Machine-learning estimates, not calculations

When C substituting for La and the Si-on-La substitution on neighbouring sites in hexagonal La2O3 (P-3m1) is calculated with ML-estimated HSE06 (remark: shallow levels aren't counted), the thermodynamic -2/-4 level above the valence band is 4.26 eV.
We ran surrogate HSE06 on S on N's site next to interstitial Be in wurtzite GaN (P63mc) (remark: shallow levels aren't counted) and found that its +3/+1 thermodynamic level (from VBM) is 2.82 eV.
We ran ML-HSE06 on one Y atom in place of a host Ca atom adjacent to one C atom in place of a host F atom in CaF2 (Fm-3m) (remark: shallow levels aren't counted) and found that its ε(+1/0) − E_V is 4.5 eV.
When a nearest-neighbor pair of interstitial F and substitutional Hf on the Mo sublattice in bulk 2H-MoS2 is calculated with ML-predicted HSE06 (remark: shallow levels aren't counted), the position of the -1/-2 level above the VBM is 0.67 eV.